Estimates, from a fitted model

Columns: ML-estimated longitudinal sound speed [km/s]; ML-estimated thermal conductivity λ [W/(m K)]; ML-estimated enthalpy of formation [eV/at.]; ML-estimated Debye temperature [K]; ML-estimated bulk modulus B [GPa]
thallium cesium fluoride (Tl₀.₉₇Cs₀.₀₃F), 2.07, 0.82, -1.72, 120, 20.0
CdO₂Sr, 5.2, 4.08, -2.21, 380, 108
sodium strontium cadmium antimonide (Na₂.₂₃Sr₀.₇₇CdSb₂), 3.43, 0.85, -0.59, 220, 30.8
praseodymium gadolinium aluminum oxide (Pr₃Gd₆Al₅O₂₁), 6.3, 2.84, -3.72, 500, 166
manganese iridium oxide (Mn₂IrO₄), 5.4, 4.45, -1.58, 360, 156
intermetallic Zn₃Bi₂, 2.87, 1.81, -0.02, 160, 46.4
BaNi₂As₁.₉₉P₀.₀₁, 3.93, 13.3, -0.72, 240, 65
Bi2W3O9 (P21/c), 4.24, 3.41, -1.83, 280, 96
Bi1.23Cr0.77Se3, 3.08, 0.83, -0.45, 190, 42.7
cobalt copper iodide (Co₀.₈Cu₀.₂I₂), 2.35, 1.17, -0.32, 130, 15.8
barium sodium oxide (BaNaO₃), 4.49, 1.33, -1.89, 320, 58
Sr₂GaPN₄, 6.3, 3.51, -1.06, 460, 127
chromium iridium telluride (Cr₀.₉₁Ir₀.₃Te₂) (#147), 3.31, 1.71, -0.32, 200, 47.1
intermetallic Ti₀.₀₄Ta₀.₉₆, 4.18, 36.2, -0.02, 260, 198
barium zinc tin antimonide (Ba₂Zn₂SnSb₄), 3.45, 0.96, -0.60, 210, 41.4